Approximate values from a learned model:

| formula | theory | remark | result |
|---|---|---|---|
| Ag0.5K0.5NbO3/strontium zirconate interface, pseudomorphic on SrZr0.75Ti0.25O3(001) | an ML model of a dielectric-dependent hybrid with spin–orbit coupling | this method failed a lab check | valence-band offset (K0.5Ag0.5NbO3 minus SrZrO3) 0.86 eV |
| barium titanate/La0.5Y0.5Al0.5Lu0.5O3 interface, pseudomorphic on BiScO3(001) | an ML model of a dielectric-dependent hybrid with spin–orbit coupling | this method failed a lab check | valence-band offset (BaTiO3 minus La0.5Y0.5Al0.5Lu0.5O3) 0.10 eV |
| β-Ga1.25Al0.75O3/β-AlGaO3 interface, pseudomorphic on β-Al0.5In0.5GaO3(001) | an ML model of a dielectric-dependent hybrid with spin–orbit coupling | this method failed a lab check | valence-band offset (β-Al0.75Ga1.25O3 minus β-AlGaO3) 0.07 eV |
| β-Al0.75In0.5Ga0.75O3/β-Ga0.75Al1.25O3 interface, pseudomorphic on β-Al0.75In0.25GaO3(010) | an ML model of a dielectric-dependent hybrid with spin–orbit coupling | this method failed a lab check | valence-band offset (β-Al0.75In0.5Ga0.75O3 minus β-Al1.25Ga0.75O3) 0.13 eV |